{"compound": "non-crystalline Mg0.57Al0.3Si0.13O1.28", "method": "ML-r2SCAN", "remark": "a learned potential made the glass", "ε_s": 8.7}
{"compound": "TiLuO3 perovskite", "method": "ML-PBEsol+U", "high-frequency dielectric constant": 5.58}
{"compound": "Al2GeO5", "space_group": "#9", "system": "Ge_i", "method": "ML-HSE06", "remark": "further charges may be stable", "donor level (+1/0) above E_v [eV]": 4.68}
{"compound": "PdRaO3", "space_group": "#221", "system": "(221)-oriented surface", "method": "ML-r2SCAN", "surface energy γ [J/m2]": 0.79}